Estimated by a model fitted to DFT

compound & theory & remark & work of separation [J/m^2] \\
\hline
Fm-3m TaC(100) grown on P4$_2$/mnm IrO$_2$(110) & surrogate r2SCAN+rVV10 & - & 2.88 \\
F-43m GaAs(110) grown on Pnma NdScO$_3$(100) & surrogate r2SCAN+rVV10 & - & 1.35 \\
Al(001) on N-ended MoN(11−20) (δ-MoN structure) & surrogate r2SCAN+rVV10 & this method has passed no lab check, and failed one on pairs that react & 1.97 \\
Pnma HfSi(210) grown on Fm-3m NaI(100) & surrogate r2SCAN+rVV10 & this method failed a lab check: work of separation & 0.45 \\
Fm-3m Rh(111) grown on Pnma Sb$_2$S$_3$(101) & surrogate r2SCAN+rVV10 & this method failed a lab check: work of separation & 2.13 \\
I4/mmm WSi$_2$(001) grown on Fd-3m C(111) & surrogate r2SCAN+rVV10 & this method failed a lab check: work of separation & 5.09 \\
Fm-3m LaMg$_3$(100) grown on Pm-3m LaSn$_3$(110) & surrogate r2SCAN+rVV10 & - & 1.95 \\
P2$_1$/c Co$_2$Al$_9$(001) grown on Cmcm BaZnOS(010) & surrogate r2SCAN+rVV10 & this method failed a lab check: work of separation & 0.83 \\
P-3m1 AgScSe$_2$(10-12) grown on I4/mmm Sr$_3$Ti$_2$O$_7$(001) & surrogate r2SCAN+rVV10 & - & 1.04 \\
I4/mcm Co2B(110) on I4/mmm In(001) & surrogate r2SCAN+rVV10 & - & 3.12 \\
Fm-3m NdSe(100) grown on Fm-3m Co$_2$MnGa(110) & surrogate r2SCAN+rVV10 & - & 2.1 \\
P6/mmm CoSn(20-21) grown on P6$_3$mc ZnO(10-10) & surrogate r2SCAN+rVV10 & this method failed a lab check: work of separation & 1.24 \\
F-43m CuI(100) on Pm-3m ScF3(110) & surrogate r2SCAN+rVV10 & - & 0.42 \\
P6$_3$/mmc Ru(10-11) grown on Fm-3m Ca(100) & surrogate r2SCAN+rVV10 & - & 2.58 \\
I-42d AgInS$_2$(101) grown on P4$_2$/mnm TiO$_2$(110) & surrogate r2SCAN+rVV10 & - & 0.72 \\
Cmcm Nb$_2$B$_3$(111) grown on Im-3m Li(110) & surrogate r2SCAN+rVV10 & - & 2.3 \\
Pm-3m AuZn(110) grown on Pnma Ni$_2$Si(100) & surrogate r2SCAN+rVV10 & - & 3.01 \\
Sb(0001) coating on MoB$_2$(01−12) (rhombohedral MoB$_2$ type) & surrogate r2SCAN+rVV10 & this method has passed no lab check, and failed one on pairs that react & 1.38 \\
Pm-3m YPd$_3$(100) grown on C2/m BiSe$_2$(100) & surrogate r2SCAN+rVV10 & this method failed a lab check: work of separation & 2.33 \\
Au(001) coating on CaTiO$_3$(001) (orthorhombic perovskite type) & surrogate r2SCAN+rVV10 & this method failed a lab check: a work of adhesion's change between two substrates & 0.77 \\
Pmmn Cu3Al(021) on C2/m Nb6C5(110) & surrogate r2SCAN+rVV10 & - & 3.14 \\
Cmcm Nb2B3(010) on P-3m1 MgCl2(0001) & surrogate r2SCAN+rVV10 & this method failed a lab check: work of separation & 0.43 \\
Aea2 Si$_2$CN$_4$(100) grown on Fm-3m Rb$_2$Se(111) & surrogate r2SCAN+rVV10 & - & 0.33 \\
Fm-3m TbTe(100) grown on P6$_3$/mmc V$_2$GaC(0001) & surrogate r2SCAN+rVV10 & - & 2.34 \\
R-3m PdCoO$_2$(01-12) grown on P6$_3$/mmc Re(10-10) & surrogate r2SCAN+rVV10 & - & 3.18 \\
P4132 Mo3Al2C(110) on Cmc21 ZrGeTe4(010) & surrogate r2SCAN+rVV10 & this method failed a lab check: work of separation & 1.24 \\
P2$_1$3 PtAl(110) grown on Fm-3m GeTe(110) & surrogate r2SCAN+rVV10 & this method failed a lab check: work of separation & 1.63 \\
R3c BiAlO$_3$(11-20) grown on Fm-3m CeO$_2$(110) & surrogate r2SCAN+rVV10 & - & 1.6 \\
P6$_3$/mmc PtSn(10-10) grown on Fm-3m Ni(111) & surrogate r2SCAN+rVV10 & - & 2.68 \\
R-3m RbTmS2(10-11) on C2/m As2Te3(001) & surrogate r2SCAN+rVV10 & - & 0.49 \\
Im-3m Ta(110) grown on Pm-3m VTc(110) & surrogate r2SCAN+rVV10 & - & 5.3 \\
I4/mmm NbGa3(101) on I4/mcm Mo5Si3(100) & surrogate r2SCAN+rVV10 & - & 3.95 \\